Machine-learning estimates, not calculations

Formula, Method, Remark, Work of separation [J/m²]
P6/mmm TiB2(0001)/P6_3/mmc ZrNi3(10-11), estimated r²SCAN+rVV10, -, 5.61
Pm-3m HoRh(100)/Fd-3m YIr2(100), estimated r²SCAN+rVV10, -, 4.32
Pm-3m CsPbF3(110)/P-4m2 HgCdTe2(100) [zincblende (110)], estimated r²SCAN+rVV10, -, 0.55
Pm-3m LaMg(110)/Pnma CaTiO3(001), estimated r²SCAN+rVV10, this method failed a lab check: work of separation, 2.19
film of Ag(111) on calcite-structured MgCO3(10−14), estimated r²SCAN+rVV10, this method failed a lab check: a work of adhesion's change between two substrates, 0.47
Immm V3B4(110) on F-43m InSb(100), estimated r²SCAN+rVV10, this method failed a lab check: work of separation, 1.83
Fm-3m TiC(100)/P6_3/mmc Hf(0001), estimated r²SCAN+rVV10, -, 3.85
I4_1md NbP(001)/Pm-3m ZrIr3(111), estimated r²SCAN+rVV10, -, 4.91